These calculated values have been blurred a little, so none is exact

zinc blende gallium(III) arsenide [F-43m], $\mathrm{Ga_{As}}$–$\mathrm{V_{As}}$
functional: approximate DFT-HSE06
remark: Ga_As–v_As(-3) can rearrange into a lower defect; Ga_As–v_As can rearrange into a lower defect; v_As can rearrange into a lower defect
E$_{bind}$ for Fermi energy at the conduction band edge (positive means attraction): -0.15 eV

monoclinic HfO2 [P21/c], Sr on Hf's site next to W on Hf's site
functional: approximate DFT-HSE06
remark: the host may rearrange around Sr_Hf(0)
E$_{bind}$ for neutral pair from neutral constituents (positive means attraction): 5.31 eV

gallium antimonide-I, $\mathrm{Be_{Ga}}$–$\mathrm{V_{Ga}}$
functional: approximate DFT-HSE06
remark: at or just beyond a band edge in HSE06
E(-3/-4) - E$_{VBM}$: 0.7 eV

cubic diamond (carbon), $\mathrm{Ge_{C}}$–$\mathrm{P_{C}}$
functional: approximate DFT-HSE06
E$_{bind}$ for neutral pair from neutral constituents (positive means attraction): -1.86 eV

CuAu-I ordered GaInAs$_2$ [P-4m2], $\mathrm{H_{i}}$–$\mathrm{H_{i}}$, long-range-ordered alloy
functional: approximate DFT-HSE06
E$_{bind}$ for Fermi energy at the valence band edge (positive means attraction): 0.08 eV

cubic Y2O3 [Ia-3], N on O's site next to a vacancy of O
functional: approximate DFT-HSE06
remark: N_O–v_O(+6) has rearranged away from the named sites; N_O–v_O(+6) may not be converged
E$_{bind}$ for $\mathrm{N_{O}}^{+4}$ + $\mathrm{V_{O}}^{+2}$ → ($\mathrm{N_{O}}$–$\mathrm{V_{O}}$)$^{+6}$ (positive means attraction): -2.1 eV

wurtzite gallium(III) nitride, $\mathrm{Li_{Ga}}$–$\mathrm{Si_{Ga}}$
functional: approximate DFT-HSE06
E$_{bind}$ for Fermi energy at mid-gap (positive means attraction): 1.11 eV

m-zirconium oxide, $\mathrm{Ga_{Zr}}$–$\mathrm{Si_{Zr}}$
functional: approximate DFT-HSE06
remark: the host may rearrange around Ga_Zr–Si_Zr(+1)
E(+1/0) - E$_{VBM}$: 0.27 eV